# A fitted model's guesses for possibly hypothetical materials (not calculations)

Na (110) on a NiGe (011) substrate was studied in ML-r²SCAN+rVV10 (remark: this method failed a lab check), where its work of separation W_sep equals 1.5 J m-2.
Cu(111) on NaTaO3(120) (orthorhombic perovskite structure) was studied in ML-r²SCAN+rVV10 (remark: this method failed a lab check), where its work of separation W_sep equals 0.7 J m-2.
Ag (111) on a CaTiO3 (100) substrate was studied in ML-r²SCAN+rVV10 (remark: this method failed a lab check), where its work of separation W_sep equals 0.7 J m-2.
Within ML-r²SCAN+rVV10, Rh (111) on a SnO2 (101) substrate (remark: this method failed a lab check) is found to have a work of separation W_sep of 2.1 J m-2.
NiAl (110) on a Nb2O5 (100) substrate was studied in ML-r²SCAN+rVV10 (remark: this method failed a lab check), where its work of separation W_sep equals 1.0 J m-2.
Sb (0001) on a MgGa2O4 (001) substrate was studied in ML-r²SCAN+rVV10 (remark: this method failed a lab check), where its work of separation W_sep equals 0.4 J m-2.
Within ML-r²SCAN+rVV10, V (110) on a diamond-type C (111) substrate (remark: this method failed a lab check) is found to have a work of separation W_sep of 3.4 J m-2.
Within ML-r²SCAN+rVV10, CuZn (110) on a CaTiO3 (001) substrate (remark: this method failed a lab check) is found to have a work of separation W_sep of 0.9 J m-2.
Hf (0001) on a BaO (001) substrate was studied in ML-r²SCAN+rVV10 (remark: this method failed a lab check), where its work of separation W_sep equals 1.4 J m-2.
Within ML-r²SCAN+rVV10, Mg (0001) on a LiAlO2 (100) substrate (remark: this method failed a lab check) is found to have a work of separation W_sep of 0.3 J m-2.
Fe(110) on SnO(001) (litharge structure) was studied in ML-r²SCAN+rVV10 (remark: this method failed a lab check), where its work of separation W_sep equals 1.7 J m-2.
CuPd (110) on a diamond-type C (110) substrate was studied in ML-r²SCAN+rVV10 (remark: this method failed a lab check), where its work of separation W_sep equals 3.8 J m-2.
Ca (001) on a Ta-ended Ta2N (10−11) substrate was studied in ML-r²SCAN+rVV10 (remark: this method failed a lab check), where its work of separation W_sep equals 2.3 J m-2.
Within ML-r²SCAN+rVV10, Sn(100) on LaB6(111) (calcium hexaboride structure) (remark: this method failed a lab check) is found to have a work of separation W_sep of 0.9 J m-2.
Al (111) on a CeO2 (111) substrate was studied in ML-r²SCAN+rVV10 (remark: this method failed a lab check), where its work of separation W_sep equals 1.7 J m-2.
Within ML-r²SCAN+rVV10, W (110) on a MgCO3 (10−14) substrate (remark: this method failed a lab check) is found to have a work of separation W_sep of 0.7 J m-2.
Within ML-r²SCAN+rVV10, Ag (111) on a NaCl (110) substrate (remark: this method failed a lab check) is found to have a work of separation W_sep of 0.5 J m-2.
TiN (001) on a B-ended ScB2 (0001) substrate was studied in ML-r²SCAN+rVV10 (remark: this method failed a lab check), where its work of separation W_sep equals 3.3 J m-2.
Cr (110) on a Ti-ended Ti3SiC2 (0001) substrate was studied in ML-r²SCAN+rVV10 (remark: this method failed a lab check), where its work of separation W_sep equals 4.5 J m-2.
Within ML-r²SCAN+rVV10, Ga (010) on a Pt2Si (101) substrate (remark: this method failed a lab check) is found to have a work of separation W_sep of 2.5 J m-2.
RuAl(110) on TaN(11−20) (ε-TaN structure) was studied in ML-r²SCAN+rVV10 (remark: this method failed a lab check), where its work of separation W_sep equals 2.9 J m-2.
Sn (100) on a V-ended V3Si (111) substrate was studied in ML-r²SCAN+rVV10 (remark: this method failed a lab check), where its work of separation W_sep equals 2.7 J m-2.
Within ML-r²SCAN+rVV10, Mo (110) on a WC-ended W2C (110) substrate (remark: this method failed a lab check) is found to have a work of separation W_sep of 5.0 J m-2.
Within ML-r²SCAN+rVV10, Ag (111) on a corundum-type Ga2O3 (01−12) substrate (remark: this method failed a lab check) is found to have a work of separation W_sep of 1.1 J m-2.
Within ML-r²SCAN+rVV10, Ni(111) on LaOBr(001) (matlockite structure) (remark: this method failed a lab check) is found to have a work of separation W_sep of 0.5 J m-2.
Rh (111) on a ZnGa2O4 (001) substrate was studied in ML-r²SCAN+rVV10 (remark: this method failed a lab check), where its work of separation W_sep equals 1.4 J m-2.
Within ML-r²SCAN+rVV10, Rh (111) on a Si-ended RuSi (111) substrate (remark: this method failed a lab check) is found to have a work of separation W_sep of 4.1 J m-2.
Within ML-r²SCAN+rVV10, Ir (111) on a corundum-type In2O3 (11−20) substrate (remark: this method failed a lab check) is found to have a work of separation W_sep of 1.8 J m-2.
TiAl (101) on a Ni2Si (101) substrate was studied in ML-r²SCAN+rVV10 (remark: this method failed a lab check), where its work of separation W_sep equals 4.0 J m-2.
Within ML-r²SCAN+rVV10, V(110) on TiO2-ended SrTiO3(001) (cubic perovskite structure) (remark: this method failed a lab check) is found to have a work of separation W_sep of 3.0 J m-2.
Sb (0001) on a Mo2B (101) substrate was studied in ML-r²SCAN+rVV10 (remark: this method failed a lab check), where its work of separation W_sep equals 2.2 J m-2.
Within ML-r²SCAN+rVV10, NiAl(110) on ZnWO4(010) (wolframite structure) (remark: this method failed a lab check) is found to have a work of separation W_sep of 0.8 J m-2.